Estimates, from a fitted model

Table. ML-estimated C44 [GPa].
BaNaGdBrF5 is 23.5
Dy3BiS5 is 33.4
Zn1.3Cu0.7 (No. 221) is 54
Tb3Ga2SiAl3 (No. 189) is 69
RbGaSe2 is 11.1
Fe0.13Ge0.87 is 55
SmCo8CuSi4 is 99
TaVW is 75
V0.43Al0.57 is 99
Sr(BrO3)2 is 17.0
Sm0.8Ce0.2 (No. 194) is 21.8
Be0.07Mg0.93O is 143
Pd0.99Au0.01 is 75
Ge0.08Zn0.92 is 35.0
Yb0.1Gd0.63Er0.02Sc0.2425VIn0.0075O4 is 44.3
Nd4SSi is 30.6
RbP3 is 7.0
Ti0.8Fe2.2 is 102
Hf5Sb3 is 42.4
Zr0.7Hf0.3F4 is 44.3
CaIBr is 6.0
Au0.6Cu2.4Sb is 24.3
Hf0.176Al0.8Co6.32W0.704 is 142
CoAu2 is 58